Properties predicted by machine learning.

Ho2P3H28C13O10 (P21/c) | ML-r²SCAN+rVV10 (remark: 4f levels left out) | predicted least direct gap slope with log volume: 0.25 eV
monoclinic Na₅NbO₅ (No. 15) | ML-DFT (r2SCAN) | predicted least direct gap slope with log volume: -2.12 eV
CaI2 (P42/mnm) | ML-r²SCAN+rVV10 | predicted least direct gap slope with log volume: 1.95 eV
monoclinic CoSb₃O₉ (No. 11) | ML-DFT (r2SCAN) | predicted least direct gap slope with log volume: -4.47 eV
Ca2NiN2 (C2/m) | ML-DFT (r2SCAN) | predicted least direct gap slope with log volume: 0.72 eV
rhombohedral CaSnPm₂S₆ (No. 148) | ML-DFT (r2SCAN) (remark: 4f levels left out) | predicted least direct gap slope with log volume: -2.19 eV
monoclinic Rb₂Ho₂Si₂Te₄S₅ (No. 3) | ML-r²SCAN+rVV10 (remark: 4f levels left out) | predicted least direct gap slope with log volume: 1.66 eV
cubic tungsten dinitride (No. 212) | ML-DFT (r2SCAN) | predicted least direct gap slope with log volume: -2.40 eV